Machine-learning estimates, not calculations

Na on Ti's site next to interstitial vanadium (V, which isn't a vacancy) in tetragonal SrTiO3 (I4/mcm) was studied in ML-HSE06 (remark: shallow levels aren't counted), where its (2+/0) charge transition level above the VBM equals 0.91 eV.

Within surrogate HSE06, Lu on Si's site next to Sn on Zr's site in zircon, ZrSiO4 (remark: shallow levels aren't counted) is found to have a -1/-2 charge-state transition energy above the VBM of 5.6 eV.

Within ML-estimated HSE06, a single Cu atom replacing Zr next to a single C atom replacing Zr in HfZrO4 (Pc) (an ordered alloy) (remark: shallow levels aren't counted) is found to have a transition level above valence band (-1/-2) of 1.98 eV.

The nearest-neighbour pair of Sn at a site normally held by W and the K interstitial in tungstenite (WS2) (P63/mmc) was studied in estimated HSE06, where its binding energy at E_F = the conduction band's bottom equals 0.99 eV.